Surrogate-model predictions

We ran ML-estimated r2SCAN+rVV10 on C2/m AlNbO4(20-1) on Cmc21 Zn2PN3(100) and found that its work of separation is 1.01 J/m².

We ran ML-estimated r2SCAN+rVV10 on R-3 MgTiO3(0001) on R-3c InF3(0001) and found that its work of separation is 1.62 J/m².

We ran ML-estimated r2SCAN+rVV10 on the cubic NdSe(100)/orthorhombic PdP2O6(010) interface (remark: this method failed a lab check: work of separation) and found that its work of separation is 1.59 J/m².

We ran ML-estimated r2SCAN+rVV10 on the δ-Ni2Si(100)/orthorhombic Zr2Se(110) interface and found that its work of separation is 3.94 J/m².

When the cubic SrPd2(100)/MAX-phase Ti2GaN(0001) interface is calculated with ML-estimated r2SCAN+rVV10, the work of separation is 3.36 J/m².

When the monoclinic Ta6S(100)/orthorhombic PbO(100) interface is calculated with ML-estimated r2SCAN+rVV10 (remark: this method failed a lab check: work of separation), the work of separation is 1.03 J/m².

We ran ML-estimated r2SCAN+rVV10 on the rhombohedral NiS(11-20)/tetragonal CuAlSe2(110) interface (remark: this method failed a lab check: work of separation) and found that its work of separation is 1 J/m².

We ran ML-estimated r2SCAN+rVV10 on P4/mmm FePd(001) on Pm-3m FeNi3(111) and found that its work of separation is 4.88 J/m².

When the CsCl-type PrCd(110)/tetragonal Nb3B2(100) interface is calculated with ML-estimated r2SCAN+rVV10, the work of separation is 2.97 J/m².

When the rhombohedral Bi4Se3(0001)/rhombohedral ZnTiO3(0001) interface is calculated with ML-estimated r2SCAN+rVV10 (remark: this method failed a lab check: work of separation), the work of separation is 0.49 J/m².

We ran ML-estimated r2SCAN+rVV10 on the C40 NbGe2(0001)/orthorhombic YGe(010) interface and found that its work of separation is 2.78 J/m².

We ran ML-estimated r2SCAN+rVV10 on the tetragonal HfSiS(001)/hexagonal Nb5N6(10-10) interface and found that its work of separation is 1.86 J/m².

When the cubic LaPd3(111)/antiperovskite Ti3InN(100) interface is calculated with ML-estimated r2SCAN+rVV10, the work of separation is 2.58 J/m².

When the cubic NbC(100)/orthorhombic Ru4Si3(001) interface is calculated with ML-estimated r2SCAN+rVV10, the work of separation is 2.86 J/m².

When R-3m Bi(01-12) on P63/mmc Ta4AlC3(0001) is calculated with ML-estimated r2SCAN+rVV10, the work of separation is 2.79 J/m².

We ran ML-estimated r2SCAN+rVV10 on the tetragonal FePt(101)/hexagonal Be(0001) interface and found that its work of separation is 4.09 J/m².